Approximate values from a learned model for materials that may not exist (not calculations).

ML-r²SCAN+rVV10 with HSE06 band edges run on Pt(111) coating on KCl(001) (rock salt type) finished: Schottky barrier Φn = 3.7 eV
ML-r²SCAN run on W3C/HfSiO4 (remark: a learned potential made the glass; this method failed a lab check) finished: effective work function of the metal on the dielectric = 4.3 eV
ML-r²SCAN run on amorphous Mn49B35W16 (remark: a learned potential made the glass; the modulus is about 15% above a fully relaxed glass's) finished: elastic modulus (E) = 207 GPa
ML-r²SCAN+rVV10 run on 1L-MoS2 on a ZrSiSe electrode finished: unrelaxed separation energy per unit area = 0.3 J m-2
ML-r²SCAN+rVV10, quasi-harmonic to first order run on Gd4SiS3 (R-3m, No. 166) finished: mean linear thermal expansion coefficient at room temperature from r2SCAN = 11 ppm/°C
ML-r²SCAN run on Al host with Mg solute at T = 900 K finished: ΔG_seg (bulk → GB) = -0.3 eV
ML-HSE06 run on AlRbCl4 (Pnma, No. 62), lanthanum incorporated on the aluminum sublattice (LaAl) (remark: further charges may be stable) finished: (0/−1) defect level above the top of the valence band = 6.4 eV
ML-r²SCAN run on non-crystalline 54Al2O3-46K2O (mol%) (remark: a learned potential made the glass) finished: total dielectric constant (electronic + ionic) = 8
ML-r²SCAN+rVV10 run on non-crystalline Cr67H33 (ρ = 2.897 g/cm³) (remark: a learned potential made the glass) finished: elastic modulus (E) = 293 GPa
ML-r²SCAN run on TcNiMg5 (Cmcm), neutral Tc vacancy, Tc-rich finished: energy of formation = 1.3 eV
ML-r²SCAN+rVV10 run on Pm-3m Ti3AlN(100) on a P4/mmm NbRu(101) substrate (remark: this method failed a lab check) finished: work per unit area to separate the interface into two free surfaces = 4.2 J m-2
ML-HSE06 run on SrMnS2O8 (R-3, No. 148), (10-11) facet, from the bulk band edges finished: VBM depth below vacuum = 7.9 eV
ML-GGA-PBEsol run on In3Nb2Zr8Yb3 (I4/mcm, No. 140) finished: resistivity ρ at 300 K = 145 micro-ohm cm
ML-r²SCAN+U run on Mg6Mn5GeO18 (P4332) finished: formation energy = -2.4 eV atom⁻¹
ML-r²SCAN run on Ta12Ga3Cu4Ge4 (Cmmm), (131) surface finished: surface energy = 2.2 J m-2
ML-r²SCAN run on Cd4BeS5 (I-4), at 300 K finished: lattice contribution to thermal conductivity in the isotopically pure limit = 6 W m-1 K-1